Ca3ZnO4 (calcium zinc oxide) in Pmmm / ML-DFT (r2SCAN) / hole mass: 1.6 m_e
GaBiTeO6 in P312, substitutional N on the O site, in the growth that favours it most / ML-r2SCAN with HSE06 band edges (remark: further charges may be stable) / formation energy with Fermi level in mid gap: 3.4 eV
In0.4375Al0.1875Ga0.375P/In0.25Ga0.75As0.4375P0.5625, (001) orientation, at the in-plane lattice constant of In0.5625Ga0.4375P / ML-HSE06 + SOC (remark: this method failed a lab check) / hole barrier from the first layer into the second: -0.3 eV
TiN(001)/LaB6(111) stack / ML-r2SCAN+rVV10 (remark: this method failed a lab check) / work of separation: 1.2 J/m²
SnMg2SiP4 in Pc, neutral Mg vacancy, Mg-rich / ML-DFT (r2SCAN) / formation energy: 4.5 eV
Si(110) covered by YIn, with segregated Pt / ML-DFT (r2SCAN) / interface energy: -0.5 J/m²
As5Si11 in P1, As vacancy / ML-hybrid DFT (HSE06) (remark: further charges may be stable) / transition level above valence band (0/-1): 0.6 eV
In0.875Ga0.125As0.875Sb0.125/AlSb, (001) orientation, at the in-plane lattice constant of GaSb / ML-HSE06 + SOC (remark: this method failed a lab check) / electron barrier from the first layer into the second: 1.4 eV
Ca2Ti7Ge9 (calcium titanium germanide) in P63/mcm / ML-DFT (r2SCAN) / resistivity at 300 K: 89 μΩ cm
P63/mmc Sm(0001) on C2/m NiPS3(001) / ML-r2SCAN+rVV10 (remark: this method failed a lab check) / work of separation: 2.7 J/m²
Re(0001)/LaInO3(100) stack / ML-r2SCAN+rVV10 (remark: this method failed a lab check) / work of separation: 2.2 J/m²
tetragonal InGaP2(112) [zincblende (110)]/wurtzite-derived Zn2PN3(100) heterointerface / ML-r2SCAN+rVV10 with HSE06 band edges / valence offset (film less substrate): 1.1 eV
AlN(0001) covered by Y3Au2 / ML-r2SCAN with HSE06 band edges (remark: this method failed a lab check) / electron barrier: 2.6 eV
SrPt2B (strontium platinum boride) in P31 / ML-DFT (r2SCAN) / shear modulus: 38 GPa
MoB2S4(0001) surface in R-3m / ML-r2SCAN+rVV10 / ionization potential: 5.4 eV
zinc-blende ZnTe(110)/tetragonal CuGaSe2(110) / ML-r2SCAN+rVV10 (remark: this method failed a lab check) / work of separation: 0.4 J/m²